Surrogate-model predictions

{"compound": "MoN(10−10)–Mg(0001) interface", "method": "surrogate r²SCAN+rVV10", "remark": "this method has passed no lab check, and failed one on pairs that react", "work of separation [J/m²]": 1.98}